{"compound": "In2O3(110) (bixbyite structure)–Bi(0001) interface", "method": "ML-r2SCAN+rVV10 with HSE06 band edges", "electron barrier height [eV]": 0.12}
{"compound": "RbKAgCuTe2", "space_group": "P-4m2, tetragonal", "method": "ML-HSEsol", "enthalpy of formation [eV per atom]": -0.70}
{"compound": "β-Al1.5In0.25Ga0.25O3/β-AlGaO3 on β-Al0.75Ga1.25O3(−201)", "method": "an ML model of a dielectric-dependent hybrid+SOC", "remark": "this method failed a lab check", "electron barrier from β-Al1.5In0.25Ga0.25O3 into β-AlGaO3 [eV]": -0.14}
{"compound": "amorphous 23.1Al2O3-42.3HfO2-29.5ZrO2-5.1Sc2O3 (mol%)", "method": "ML-r2SCAN meta-GGA", "remark": "a learned potential made the glass", "low-frequency dielectric constant": 16.6}
{"compound": "ZnRuO4", "space_group": "P2/c, monoclinic", "method": "ML-r2SCAN+U", "predicted VBM–CBM gap [eV]": 0.19}
{"compound": "Ba5Be3Cd2Te6S4", "space_group": "P6_3/mmc, hexagonal", "method": "ML-r2SCAN meta-GGA", "remark": "without LO-TO splitting", "top zone-centre optical mode [cm⁻¹]": 708}
{"compound": "ZrTi3N4", "space_group": "Cmmm, orthorhombic", "system": "one zirconium and one nitrogen atom with their lattice sites swapped, charge: 0", "method": "ML-r2SCAN meta-GGA", "energy required to interchange two atoms on nearby lattice sites [eV]": 9.51}
{"compound": "junction between β-(InxGa1−x)2O3 (x = 0.25) and β-Al1.25In0.5Ga0.25O3, strained to β-Al0.25In0.25Ga1.5O3 (−201)", "method": "an ML model of a dielectric-dependent hybrid+SOC", "remark": "this method failed a lab check", "electron barrier from β-In0.5Ga1.5O3 into β-Al1.25In0.5Ga0.25O3 [eV]": 0.77}
{"compound": "ZrAuZn11", "space_group": "C2/m, monoclinic", "method": "ML-r2SCAN meta-GGA", "enthalpy of formation [eV per atom]": -0.19}
{"compound": "ML WSi2N4/TiN(110)", "method": "ML-r2SCAN+rVV10", "unrelaxed interfacial cleavage energy [J/m²]": 0.68}
{"compound": "Bi2ZnS4", "space_group": "Fd-3m, cubic", "system": "temperature: 300", "method": "ML-r2SCAN+rVV10", "directionally averaged lattice thermal conductivity κ_l at 300 K for a monoisotopic composition (Peierls–Boltzmann equation, r2SCAN) [W/m·K]": 2.54}
{"compound": "Sc3Ga5O12", "space_group": "Ia-3d", "method": "ML-r2SCAN meta-GGA", "direction-averaged coefficient of linear thermal expansion (CLTE) at 300 K [10⁻⁶/K]": 9.0}
{"compound": "junction between AlAs1−xPx (x = 0.75) and In0.1875Al0.1875Ga0.625As0.75Sb0.25, strained to GaAs (001)", "method": "ML-HSE06+SOC", "remark": "this method failed a lab check", "hole barrier from AlAs0.25P0.75 into In0.1875Al0.1875Ga0.625As0.75Sb0.25 [eV]": -1.19}
{"compound": "junction between SrHfO3 and BaHfxTi1−xO3 (x = 0.75), strained to NaNbO3 (001)", "method": "an ML model of a dielectric-dependent hybrid+SOC", "remark": "this method failed a lab check", "hole barrier from SrHfO3 into BaHf0.75Ti0.25O3 [eV]": -0.19}
{"compound": "La4CuO7", "space_group": "C2/m, monoclinic", "system": "(001) face, from the bulk band edges", "method": "ML-r2SCAN meta-GGA", "ionization potential [eV]": 4.44}
{"compound": "Sc4W4C7", "space_group": "R3m", "system": "(0001) surface", "method": "ML-r2SCAN meta-GGA", "surface formation energy [J/m²]": 2.70}